# Machine-learning estimates

When the rhombohedral GeTe(11-20)/CdP2(010) interface, lattice match 4 is calculated with ML-r2SCAN+rVV10 with HSE06 band edges, the valence band offset (GeTe relative to CdP2) is 0.66 eV.
When amorphous Si51Mg35La14 oxide is calculated with ML-r2SCAN+rVV10 (remark: a learned potential made the glass), the energy of formation is -3.13 eV/atom.
We ran ML-r²SCAN on a-In0.62Ge0.19Zn0.19O1.5 (remark: a learned potential made the glass) and found that its DC dielectric constant is 14.3.
When PtTi3S8 (space group R-3m) is calculated with ML-r2SCAN+rVV10, the effective hole mass is 0.66 m0.
When a (3 1 0)-oriented surface of dilithium metasilicate (Li2SiO3) (space group No. 36) is calculated with ML-r²SCAN, the ionization energy is 6.15 eV.
We ran ML-r2SCAN and r2SCAN+rVV10 on ScH8C5O8 (space group No. 2) and found that its clamped-ion dielectric permittivity ε(∞) is 2.66.
When the (11-20) surface of YInSe3 (space group R3m) is calculated with ML-r2SCAN+rVV10, the surface energy γ is 0.75 J/m^2.
When a (0 1 0)-oriented B1 N2 O3 Sc3 surface (space group No. 62) (from the bulk band edges) is calculated with ML-HSE, the ionization energy is 5.94 eV.
When a (0 1 1)-oriented Al1 La2 N5 W1 surface (space group No. 19) is calculated with ML-r2SCAN+rVV10, the ionization energy is 4.10 eV.
We ran ML-HSE on a (0 2 1)-oriented Cd2 Se1 Te2 Zn1 surface (space group No. 44) (from the bulk band edges) and found that its ionization energy is 5.84 eV.
We ran ML-r²SCAN on Ga4 Ir1 O8 (space group No. 12) (remark: without LO-TO splitting) and found that its highest phonon wavenumber at q = 0 (without LO–TO splitting) is 791 cm⁻¹.
We ran ML-r²SCAN on Be5Au on diamond(001) and found that its specific interfacial energy is 2.90 J/m^2.
When ZrOs on Ge(111) is calculated with ML-r2SCAN with HSE06 band edges (remark: this method failed a lab check), the electron Schottky barrier is 0.41 eV.
When BaO(100) covered by YZn(110) is calculated with ML-r2SCAN+rVV10 with HSE06 band edges (remark: this method failed a lab check), the electron Schottky barrier is 0.00 eV.
We ran ML-r2SCAN with HSE06 band edges on vanadium at the Nb position in corundum-type Mg4Nb2O9 (remark: further charges may be stable) and found that its (0/−1) CTL above the VBM is 3.57 eV.
When a Si0.15625Ge0.84375/Si0.46875Ge0.53125 heterostructure, strained to InP (001) is calculated with ML-HSE06 + spin-orbit coupling (remark: this method failed a lab check), the conduction band offset (Si0.46875Ge0.53125 relative to Si0.15625Ge0.84375) is -0.16 eV.
We ran ML-r2SCAN+rVV10 with HSE06 band edges on Ta(110)/monolayer ZrNCl (remark: this method failed a lab check) and found that its electron Schottky barrier is -0.05 eV.
We ran ML-r2SCAN with HSE06 band edges on Ge on Al's site in SrAl2O4 (space group Imma) (remark: further charges may be stable) and found that its (+1/0) CTL above the VBM is 4.39 eV.
We ran ML-r²SCAN on an isolated Ge impurity in platinum (Pt) and found that its dissolution energy from the elemental solute is -0.72 eV.
When a-Y0.52B0.48OxNy (N/(N+O) = 0.46) is calculated with ML-r2SCAN+rVV10 (remark: a learned potential made the glass), the energy of formation is -2.42 eV/atom.
We ran ML-r2SCAN+rVV10 with HSE06 band edges on Fd-3m ZnGa2O4(111) on Pca21 ZrO2(210) and found that its valence band offset (ZnGa2O4 relative to ZrO2) is 0.21 eV.
We ran ML-r²SCAN on a-ZrO2 covered by crystalline Re3W (remark: a learned potential made the glass) and found that its work per unit area to separate the interface without relaxation is 2.63 J/m^2.
When BaMg2As2(0001) covered by NiGe(101), lattice match 2 is calculated with ML-r2SCAN+rVV10 with HSE06 band edges (remark: this method failed a lab check), the electron Schottky barrier is 0.56 eV.
When amorphous Ge95Sc5 oxynitride with 27% N is calculated with ML-r²SCAN (remark: a learned potential made the glass), the predicted band gap including tail states is 2.64 eV.